Q: What does ML-r²SCAN+rVV10 give for Mg2CoWO6 [I4]?
A: The enthalpy of formation is -2.4 eV/atom.